Calculated results with some random noise added

With approximate HSE06, we obtain for a vacancy left by a missing Si atom immediately neighbouring one Sn atom in place of a host Si atom in α-quartz SiO2 (remark: Sn_Si–v_Si(-1) can rearrange into a lower defect; Sn_Si–v_Si can rearrange into a lower defect) a binding energy of the -1 complex of 2.96 eV.
Calculations on a single Y atom replacing Hf adjacent to N at a site normally held by O in HfO2 (space group Pca21) with approximate HSE06 yield a transition level above valence band (0/-2) of 1.96 eV.
Calculations on a complex of a single H interstitial and a single Si atom replacing Ga at nearest-neighbour separation in wurtzite GaN (space group P63mc) with approximate HSE06 yield a neutral-state association energy of 0.98 eV.